Machine-learning estimates, not calculations

## TiB₂ (0001) [P6/mmm]/ZrO₂ (001) [P4₂/nmc] interface
ML-estimated r2SCAN+rVV10 results
remark: this method failed a lab check: work of separation
separation work: 3.5 J/m²

## NbP (101) [I4₁md]/BaZnF₄ (010) [Cmc2₁] interface
ML-estimated r2SCAN+rVV10 results
remark: this method failed a lab check: work of separation
separation work: 0.69 J/m²

## TaAs₂ (201̄) [C2/m]/HoMg (100) [Pm3̄m] interface
ML-estimated r2SCAN+rVV10 results
separation work: 3.11 J/m²

## B₂O₃ (011̄1) (trigonal boria structure)–Rh (001) interface
ML-estimated r2SCAN+rVV10 results
remark: this method failed a lab check: a work of adhesion's change between two substrates
ideal work of separation (W_sep): 0.55 J/m²

## Pm (0001) [P6₃/mmc]/CuS (0001) [P6₃/mmc] interface
ML-estimated r2SCAN+rVV10 results
separation work: 4.46 J/m²

## P4/nmm NdOCl(001) on P63/mmc LaSeF(10-14)
ML-estimated r2SCAN+rVV10 results
separation work: 0.64 J/m²

## PdSi (011) (MnP structure)–CuAu (101) interface
ML-estimated r2SCAN+rVV10 results
remark: this method has passed no lab check, and failed one on pairs that react
ideal work of separation (W_sep): 2.42 J/m²

## Pnma Ni2Si(001) on Pnma CuSbS2(100)
ML-estimated r2SCAN+rVV10 results
remark: this method failed a lab check: work of separation
separation work: 1.88 J/m²

## HfC (001) (rock salt structure)–Rh (001) interface
ML-estimated r2SCAN+rVV10 results
remark: this method has passed no lab check, and failed one on pairs that react
ideal work of separation (W_sep): 3.87 J/m²

## Ni (110) [Fm3̄m]/Cu₂HgSiSe₄ (110) [Pmn2₁] interface
ML-estimated r2SCAN+rVV10 results
remark: this method failed a lab check: work of separation
separation work: 2.02 J/m²

## Ga₂O₃ (011̄2) [R3̄c]/ScPO₄ (110) [I4₁/amd] interface
ML-estimated r2SCAN+rVV10 results
separation work: 0.99 J/m²

## BaAg₅ (101̄0) [P6/mmm]/Ca₄As₂O (001) [I4/mmm] interface
ML-estimated r2SCAN+rVV10 results
remark: this method failed a lab check: work of separation
separation work: 0.99 J/m²

## Pm-3m RbCaF3(110) on F-43m DyNiSb(110)
ML-estimated r2SCAN+rVV10 results
separation work: 1.28 J/m²

## C (0001) [P6₃/mmc]/HfO₂ (001) [P4₂/nmc] interface
ML-estimated r2SCAN+rVV10 results
remark: this method failed a lab check: work of separation
separation work: 0.35 J/m²

## MgF₂ (110) (rutile structure)–Be (0001) interface
ML-estimated r2SCAN+rVV10 results
remark: this method failed a lab check: a work of adhesion's change between two substrates
ideal work of separation (W_sep): 0.48 J/m²

## KH (100) [Fm3̄m]/NaBr (110) [Fm3̄m] interface
ML-estimated r2SCAN+rVV10 results
separation work: 0.32 J/m²

## NiAs (101̄0) [P6₃/mmc]/Pd₂Si (112̄1) [P6̄2m] interface
ML-estimated r2SCAN+rVV10 results
separation work: 1.95 J/m²

## C2 Ni5Ge3(110) on Pm-3m SrHg(111)
ML-estimated r2SCAN+rVV10 results
separation work: 2.05 J/m²

## P-6m2 NbN(10-10) on Fd-3m ZnRh2O4(110)
ML-estimated r2SCAN+rVV10 results
remark: this method failed a lab check: work of separation
separation work: 1.95 J/m²

## HfSiS (001) [P4/nmm]/Ni₃Si (100) [Pm3̄m] interface
ML-estimated r2SCAN+rVV10 results
separation work: 2.53 J/m²

## SiC (110) (zinc blende structure)–Y (0001) interface
ML-estimated r2SCAN+rVV10 results
remark: this method failed its lab check
ideal work of separation (W_sep): 3.55 J/m²

## PdSb₂ (110) [Pa3̄]/Si (111) [Fd3̄m] interface
ML-estimated r2SCAN+rVV10 results
remark: this method failed a lab check: work of separation
separation work: 2.11 J/m²

## Pm-3n V3Si(100) on Immm K2PtS2(001)
ML-estimated r2SCAN+rVV10 results
remark: this method failed a lab check: work of separation
separation work: 0.74 J/m²

## MnBi (101̄0) [P6₃/mmc]/TiO₂ (110) [P4₂/mnm] interface
ML-estimated r2SCAN+rVV10 results
remark: this method failed a lab check: work of separation
separation work: 0.61 J/m²

## PbTi₃O₇ (001) [P2₁/m]/GaP (111)B [F4̄3m] interface
ML-estimated r2SCAN+rVV10 results
separation work: 1.22 J/m²

## CuAlS₂ (103) [I4̄2d]/Ba₄Sb₂O (101) [I4/mmm] interface
ML-estimated r2SCAN+rVV10 results
separation work: 1.53 J/m²

## YSi (111) (CrB structure)–In (101) interface
ML-estimated r2SCAN+rVV10 results
remark: this method has passed no lab check, and failed one on pairs that react
ideal work of separation (W_sep): 1.35 J/m²

## Im-3m Na(111) on P-4m2 AlInAs2(100) [zincblende (110)]
ML-estimated r2SCAN+rVV10 results
remark: this method failed a lab check: work of separation
separation work: 1.01 J/m²

## Co₃O₄ (100) [Fd3̄m]/PdSe₂ (001) [Pbca] interface
ML-estimated r2SCAN+rVV10 results
separation work: 0.95 J/m²

## P63/mmc MoS2(0001) on R-3m KDyS2(0001)
ML-estimated r2SCAN+rVV10 results
separation work: 0.24 J/m²

## Nb₅Se₄ (110) [I4/m]/Al (110) [Fm3̄m] interface
ML-estimated r2SCAN+rVV10 results
separation work: 1.05 J/m²

## HoTl (110) [Pm3̄m]/CdF₂ (110) [Fm3̄m] interface
ML-estimated r2SCAN+rVV10 results
remark: this method failed a lab check: work of separation
separation work: 2.64 J/m²